Predictions of a model fitted to DFT for materials that may not exist (not first-principles results).

According to ML-r2SCAN+rVV10, BaAg₂S₂(10-11) (space group P-3m1, no. 164) has a valence band maximum below the vacuum level of 4.3 eV.